Surrogate-model predictions for real and hypothetical materials (not first-principles results).

We ran ML-r²SCAN on Sn4PdPtRh4 (space group Cmc21) and found that its estimated band gap is 0.00 eV.